the β-Al0.25In0.25Ga1.5O3–β-(Al0.625Ga0.375)2O3 heterointerface, strained to β-Al1.25Ga0.75O3 (010) was studied in an ML model of a dielectric-dependent hybrid with spin–orbit coupling (remark: this method failed a lab check), where its valence band step from β-Al1.25Ga0.75O3 to β-Al0.25In0.25Ga1.5O3 equals 0.15 eV.
Within an ML model of a dielectric-dependent hybrid with spin–orbit coupling, the β-Al2O3–β-(Al0.125Ga0.875)2O3 heterointerface, strained to β-Al1.5Ga0.5O3 (010) (remark: this method failed a lab check) is found to have a valence band step from β-Al0.25Ga1.75O3 to β-Al2O3 of -0.18 eV.
Within an ML model of a dielectric-dependent hybrid with spin–orbit coupling, the sodium niobate–silver tantalate heterointerface, strained to BaHf0.25Ti0.75O3 (001) (remark: this method failed a lab check) is found to have a valence band step from AgTaO3 to NaNbO3 of -0.34 eV.
Within an ML model of a dielectric-dependent hybrid with spin–orbit coupling, β-Al1.25In0.5Ga0.25O3/β-Al1.25In0.25Ga0.5O3 on β-Al0.75In0.25GaO3(001) (remark: this method failed a lab check) is found to have a valence band step from β-Al1.25In0.25Ga0.5O3 to β-Al1.25In0.5Ga0.25O3 of 0.12 eV.
Within an ML model of a dielectric-dependent hybrid with spin–orbit coupling, the Ba0.5Pb0.5SnO3–Ca0.5Pb0.5SnO3 heterointerface, strained to SrSnO3 (001) (remark: this method failed a lab check) is found to have a valence band step from Ca0.5Pb0.5SnO3 to Ba0.5Pb0.5SnO3 of -0.64 eV.
the β-Al0.5In0.5GaO3–β-AlGaO3 heterointerface, strained to β-Al0.25In0.25Ga1.5O3 (−201) was studied in an ML model of a dielectric-dependent hybrid with spin–orbit coupling (remark: this method failed a lab check), where its valence band step from β-AlGaO3 to β-Al0.5In0.5GaO3 equals 0.50 eV.
the barium zirconate–Sr0.5Pb0.5HfO3 heterointerface, strained to LaInO3 (001) was studied in an ML model of a dielectric-dependent hybrid with spin–orbit coupling (remark: this method failed a lab check), where its valence band step from Sr0.5Pb0.5HfO3 to BaZrO3 equals -1.12 eV.
the La0.5Y0.5Al0.5In0.5O3–NaTa0.5Sb0.5O3 heterointerface, strained to KNbO3 (001) was studied in an ML model of a dielectric-dependent hybrid with spin–orbit coupling (remark: this method failed a lab check), where its valence band step from NaTa0.5Sb0.5O3 to La0.5Y0.5Al0.5In0.5O3 equals 0.23 eV.